Approximate values: calculated results with some random noise added.

Within the approximate r²SCAN+rVV10 with HSE06 band edges approximation, the EF − Ev at the interface for the Zn(0001)/h-BN monolayer junction takes the value about 3.10 eV.
Approximate HSE06 | Cu migration by the interstitial mechanism in HfZrO4 (Pc, ordered ferroelectric, charge +2, unpaired electrons: 1) | migration barrier along [1 0 0] | about 1.9 eV
[approximate r²SCAN] The segregation energy relative to bulk silicon for Pb in place of Si at the interface of GaP on Si(001) (0.84×10¹⁴ per cm²) is -0.06 eV.
Here the association energy (energy cost of separating the pair) for (Hf_Al–Mg_Al) (q = +2) formed from Hf_Al (q = +1) + Mg_Al (q = +1) for the complex formed by a Mg-for-Al substitution and a Hf-for-Al substitution (Mg_Al–Hf_Al) in rhombohedral lanthanum aluminate is given by approximate PBE0 as about -0.59 eV.
Using approximate r²SCAN (VASP, unrelaxed, k points: 4), we find that the segregation energy E_seg from the bulk for Se substituting for Si in atomic layer 1 of the interface between amorphous Ti0.50Si0.50 and Si (site 3, coordinated by 6 Ti and 2 Si, sample 11) is -2.02 eV.
With approximate r²SCAN, the lowest energy found relative to the nearest-neighbour configuration for defects 3.22 Å apart in charge state +3 for the complex formed by an O-site vacancy and a Ge-for-Al substitution (V_O–Ge_Al) in α-alumina (R-3c, #167) (remark: Ge_Al–v_O can rearrange into a lower defect) is about -0.23 eV.
For a system consisting of an AlSc/a-Al2O3 gate stack (remark: a learned potential made the glass), the approximate r²SCAN unrelaxed W_sep is about 3.04 J/m².
For reference, the approximate HSE06 maximum E_saddle among steps that move the dopant for Se-vacancy-assisted migration of Se-site Cl in WSe2 (tungsten diselenide) (P6_3/mmc, #194, bulk 2H, q=+1) is 3.0 eV.
In the case of the S-doped Ru (11-23) grain boundary (dopant at interstitial position 2, large-volume Ru site vacant), the segregation energy normalized by the number of defects from approximate LDA (VASP, on a learned potential's structure) is about -3.18 eV.
[approximate HSE06] The segregation energy relative to bulk silicon for substitutional Sb on Ge or Si sites at the Ge/Si(110) interface (1.59×10¹⁴/cm²) is 0.0 eV.
